{"formula": "Li3Sc8Ag21Pb8Se32", "sg": "P1", "xc": "ML-DFT-HSE06", "high-frequency relative permittivity": 9.0}
{"formula": "C13H20O3", "sg": "R-3m", "xc": "ML-DFT-HSE06", "high-frequency relative permittivity": 2.42}